Surrogate-model predictions

{"formula": "Fm-3m Cu(110) on R-3m RbYS2(0001)", "xc": "ML-r²SCAN+rVV10", "remark": "this method failed a lab check: work of separation", "work of separation [J/m²]": 0.32}
{"formula": "C40 NbGe2(10-10) on Cu3Au-type PaIr3(100)", "xc": "ML-r²SCAN+rVV10", "work of separation [J/m²]": 4.26}
{"formula": "Pt(111)/polar orthorhombic hafnia-structured ZrO2(110)", "xc": "ML-r²SCAN+rVV10", "remark": "this method failed a lab check: a work of adhesion's change between two substrates", "work of separation [J/m²]": 1.65}
{"formula": "hexagonal Hf(10-10) on monoclinic TaSb2(001)", "xc": "ML-r²SCAN+rVV10", "work of separation [J/m²]": 3.39}
{"formula": "rhombohedral Bi(0001) on monoclinic LaNbO4(010)", "xc": "ML-r²SCAN+rVV10", "remark": "this method failed a lab check: work of separation", "work of separation [J/m²]": 0.35}
{"formula": "P-3m1 Ta2C(01-11) on Pm-3m HfRu(110)", "xc": "ML-r²SCAN+rVV10", "work of separation [J/m²]": 3.95}
{"formula": "bcc K(100) on CdSb-type ZnAs(001)", "xc": "ML-r²SCAN+rVV10", "remark": "this method failed a lab check: work of separation", "work of separation [J/m²]": 0.83}
{"formula": "Pt(111)/WO2(111)", "xc": "ML-r²SCAN+rVV10", "remark": "this method has passed no lab check, and failed one on pairs that react", "work of separation [J/m²]": 2.26}
{"formula": "trigonal Sb2Te(0001) on A15 Nb3Au(111)", "xc": "ML-r²SCAN+rVV10", "work of separation [J/m²]": 2.46}
{"formula": "Al(001) on Ti-ended Ti2SnC(0001) (211 MAX structure)", "xc": "ML-r²SCAN+rVV10", "remark": "this method has passed no lab check, and failed one on pairs that react", "work of separation [J/m²]": 3.99}
{"formula": "hexagonal NiSb(0001) on B2 HoRh(100)", "xc": "ML-r²SCAN+rVV10", "work of separation [J/m²]": 3.84}
{"formula": "tetragonal HfH2(101) on cubic NaCl(100)", "xc": "ML-r²SCAN+rVV10", "remark": "this method failed a lab check: work of separation", "work of separation [J/m²]": 0.31}
{"formula": "orthorhombic Ag3Sn(001) on rhombohedral MoB2(10-11)", "xc": "ML-r²SCAN+rVV10", "work of separation [J/m²]": 2.69}
{"formula": "cubic HfN(100) on hexagonal PrBr3(11-20)", "xc": "ML-r²SCAN+rVV10", "remark": "this method failed a lab check: work of separation", "work of separation [J/m²]": 0.63}
{"formula": "I222 Ag2BaSnS4(001) on I4/mmm Sr4As2O(001)", "xc": "ML-r²SCAN+rVV10", "work of separation [J/m²]": 0.83}
{"formula": "hexagonal Cr2AlC(0001) on cubic Ca(100)", "xc": "ML-r²SCAN+rVV10", "work of separation [J/m²]": 2.26}
{"formula": "Cmcm YSi(010) on P21/c As2S3(010)", "xc": "ML-r²SCAN+rVV10", "remark": "this method failed a lab check: work of separation", "work of separation [J/m²]": 1.71}
{"formula": "cubic AlAs(110) on orthorhombic TlI(001)", "xc": "ML-r²SCAN+rVV10", "work of separation [J/m²]": 0.55}
{"formula": "P-3m1 TiSe2(0001) on Pbcm TlF(100)", "xc": "ML-r²SCAN+rVV10", "remark": "this method failed a lab check: work of separation", "work of separation [J/m²]": 0.31}
{"formula": "Cu(111)/Mo-terminated Mo3Si(110)", "xc": "ML-r²SCAN+rVV10", "remark": "this method has passed no lab check, and failed one on pairs that react", "work of separation [J/m²]": 4.1}
{"formula": "TiN(001)/AlF3(10−10)", "xc": "ML-r²SCAN+rVV10", "remark": "this method failed a lab check: a work of adhesion's change between two substrates", "work of separation [J/m²]": 0.45}
{"formula": "tetragonal Y2BiO2(001) on α-Pt2Si(100)", "xc": "ML-r²SCAN+rVV10", "work of separation [J/m²]": 3}
{"formula": "B2 YAg(100) on orthorhombic K2Se3(100)", "xc": "ML-r²SCAN+rVV10", "remark": "this method failed a lab check: work of separation", "work of separation [J/m²]": 3.33}
{"formula": "cubic Nb3Ge(100) on β-NaN3(01-12)", "xc": "ML-r²SCAN+rVV10", "remark": "this method failed a lab check: work of separation", "work of separation [J/m²]": 0.98}